# Predictions of a model fitted to DFT for known or invented materials

Compound, Functional, Remark, Density ρ [g/cm3]
amorphous Si60Al40 oxynitride with 28% N, ML-r2SCAN+rVV10, a learned potential made the glass, 2.8
"a-MgAlHfON (18.5 at.% Mg, 13.9 at.% Al, 13.9 at.% Hf, 26.9 at.% O and 26.9 at.% N)", ML-r2SCAN+rVV10, a learned potential made the glass, 5.6
amorphous aluminum gallium zinc indium oxide (Al₀.₄₆Ga₀.₃₂Zn₀.₁₉In₀.₀₃O₁.₄₀₅), ML-r2SCAN+rVV10, a learned potential made the glass, 4.3
"a-SiMgON (37.7 at.% Si, 1.2 at.% Mg, 29.9 at.% O and 31.2 at.% N)", ML-r2SCAN+rVV10, a learned potential made the glass, 2.8
"a-Ge-Se-Te (31 at.% Se and 16 at.% Te, balance Ge)", ML-r2SCAN+rVV10, a learned potential made the glass, 5.1
amorphous hafnium aluminum silicon oxide (Hf₀.₄₂Al₀.₃₄Si₀.₂₄O₁.₈₃), ML-r2SCAN+rVV10, a learned potential made the glass, 5.8
amorphous Zn53Zr27Ge14Ni6 oxide, ML-r2SCAN+rVV10, a learned potential made the glass, 5.4
"Fe-Si-W amorphous alloy (7 at.% Si and 6 at.% W, balance Fe)", ML-r2SCAN, a learned potential made the glass, 8.4
"a-Ag-S-Si (43 at.% S and 9 at.% Si, balance Ag)", ML-r2SCAN+rVV10, a learned potential made the glass, 5.8
amorphous hafnium silicon strontium aluminum oxide (Hf₀.₆Si₀.₂Sr₀.₁₃Al₀.₀₇O₁.₈₃₅), ML-r2SCAN+rVV10, a learned potential made the glass, 6.9
"Zr-Mo-Si amorphous alloy (45 at.% Mo and 9 at.% Si, balance Zr)", ML-r2SCAN, a learned potential made the glass, 7.7
amorphous Ge49S38Se13, ML-r2SCAN+rVV10, a learned potential made the glass, 3.9
amorphous indium zinc hafnium oxide (In₀.₅₃Zn₀.₂₇Hf₀.₂O₁.₄₆₅), ML-r2SCAN+rVV10, a learned potential made the glass, 7.2
"a-Ta-N (49 at.% N, balance Ta)", ML-r2SCAN, a learned potential made the glass, 12.8
"a-YHfAlON (21.8 at.% Y, 14.3 at.% Hf, 5.9 at.% Al, 34.3 at.% O and 23.8 at.% N)", ML-r2SCAN+rVV10, a learned potential made the glass, 6.5
a-Sr-B-Ca-O (cation ratio Sr:B:Ca = 95:3:2), ML-r2SCAN+rVV10, a learned potential made the glass, 4.3